1. melt-quenched amorphous Fe<sub>69</sub>Nb<sub>10</sub>Co<sub>10</sub>B<sub>11</sub>: ML-r²SCAN (remark: a learned potential made the glass; the modulus is about 15% above a fully relaxed glass's) E-modulus 154 GPa